Surrogate-model predictions for known or invented materials (not simulated directly):

When Ba2BiSb2 (Immm) is calculated with ML-PBEsol+SOC, the bulk resistivity at room temperature is 73 micro-ohm cm.
When NbB3 (Pmmm, orthorhombic) is calculated with ML-r2SCAN, the bulk resistivity at room temperature is 10.9 micro-ohm cm.
When ordered SnSb0.5P0.5 (P6_3/mmc, hexagonal) is calculated with ML-PBEsol+SOC, the bulk resistivity at room temperature is 14.9 micro-ohm cm.
We ran ML-PBEsol on V5Cr4Pd (P4/mmm) and found that its bulk resistivity at room temperature is 31.1 micro-ohm cm.
When ZrMn5Ga7 (Imm2) is calculated with ML-PBEsol, the bulk resistivity at room temperature is 131 micro-ohm cm.
When AuTi4 (Ccce, orthorhombic) is calculated with ML-PBEsol+SOC, the bulk resistivity at room temperature is 69 micro-ohm cm.
When MgPt5As (P4/mmm, tetragonal) is calculated with ML-r2SCAN, the bulk resistivity at room temperature is 16.2 micro-ohm cm.
When CoZn2Al6 (P-62m, hexagonal) is calculated with ML-r2SCAN, the bulk resistivity at room temperature is 14.0 micro-ohm cm.
When YPdMn (P-62m, hexagonal) is calculated with ML-PBEsol+SOC, the bulk resistivity at room temperature is 87 micro-ohm cm.
When HfRuMo4 (Pc, monoclinic) is calculated with ML-r2SCAN, the bulk resistivity at room temperature is 24.3 micro-ohm cm.
When Y6IrSe5 (Pmm2, orthorhombic) is calculated with ML-r2SCAN, the bulk resistivity at room temperature is 119 micro-ohm cm.
When Ba2Cu5Fe4 (C2/m) is calculated with ML-r2SCAN, the bulk resistivity at room temperature is 70 micro-ohm cm.
We ran ML-r2SCAN on Sc4Hf2NbWOs8 (P4/mmm, tetragonal) and found that its bulk resistivity at room temperature is 6.1 micro-ohm cm.
We ran ML-r2SCAN on Ge7B8Mo16As (P6_3/mmc, hexagonal) and found that its bulk resistivity at room temperature is 68 micro-ohm cm.
We ran ML-r2SCAN on PdAsP (P2_13, cubic) and found that its bulk resistivity at room temperature is 31.9 micro-ohm cm.
We ran ML-r2SCAN on Ag6ZnIn2 (P42/mnm) and found that its bulk resistivity at room temperature is 8.3 micro-ohm cm.